## C6H10S2 in P21/c, temperature: 300
ML-r2SCAN+rVV10 results
r2SCAN-BTE orientationally averaged lattice thermal conductivity at 300 K in the isotopically pure limit: 1.7 W m⁻¹ K⁻¹

## KNaSc2TiF12 in Cmce, temperature: 300
ML-r2SCAN+rVV10 results
r2SCAN-BTE orientationally averaged lattice thermal conductivity at 300 K in the isotopically pure limit: 1.3 W m⁻¹ K⁻¹

## Ba2Ni7F18 in P-1, calculated at 300 K
ML-r2SCAN+U results
lattice thermal conductivity without isotope scattering: 2.9 W m⁻¹ K⁻¹

## SmBiO4 in Cmme
ML-r2SCAN meta-GGA results
r2SCAN-BTE orientationally averaged lattice thermal conductivity at 300 K in the isotopically pure limit: 6 W m⁻¹ K⁻¹

## Ca2KAuO4 in C2/m, at 300 K
ML-r2SCAN meta-GGA results
lattice thermal conductivity without isotope scattering: 7 W m⁻¹ K⁻¹

## ordered MgTe0.25Se0.75 in Pmn2_1
ML-r2SCAN+rVV10 results
r2SCAN-BTE orientationally averaged lattice thermal conductivity at 300 K in the isotopically pure limit: 10 W m⁻¹ K⁻¹

## ScInTe3 in P2_1/c, temperature: 300
ML-r2SCAN meta-GGA results
r2SCAN-BTE orientationally averaged lattice thermal conductivity at 300 K in the isotopically pure limit: 0.7 W m⁻¹ K⁻¹

## TmSc3Zn6Ag4O14 in P2_12_12_1
ML-r2SCAN meta-GGA results
r2SCAN-BTE orientationally averaged lattice thermal conductivity at 300 K in the isotopically pure limit: 4 W m⁻¹ K⁻¹

## ZnAl2Te4 in Amm2, temperature: 300
ML-r2SCAN+rVV10 results
r2SCAN-BTE orientationally averaged lattice thermal conductivity at 300 K in the isotopically pure limit: 6 W m⁻¹ K⁻¹

## SrGaNbO5 in C2/c
ML-r2SCAN meta-GGA results
r2SCAN-BTE orientationally averaged lattice thermal conductivity at 300 K in the isotopically pure limit: 3 W m⁻¹ K⁻¹

## Lu3NiGaS7 in P6_3, calculated at 300 K
ML-r2SCAN meta-GGA results
lattice thermal conductivity without isotope scattering: 1.7 W m⁻¹ K⁻¹

## In2AlN3 in Imm2, calculated at 300 K
ML-r2SCAN meta-GGA results
lattice thermal conductivity without isotope scattering: 64 W m⁻¹ K⁻¹

## SrLa3SbSe4 in Cmc2_1, calculated at 300 K
ML-r2SCAN meta-GGA results
lattice thermal conductivity without isotope scattering: 2.0 W m⁻¹ K⁻¹

## LiB(OH)4 in Pbca, calculated at 300 K
ML-r2SCAN meta-GGA results
lattice thermal conductivity without isotope scattering: 4 W m⁻¹ K⁻¹

## CuBS2 in Pna2_1, calculated at 300 K
ML-r2SCAN meta-GGA results
lattice thermal conductivity without isotope scattering: 10 W m⁻¹ K⁻¹

## Y16CdPd7O32 in P4/ncc, at 300 K
ML-r2SCAN meta-GGA results
lattice thermal conductivity without isotope scattering: 5 W m⁻¹ K⁻¹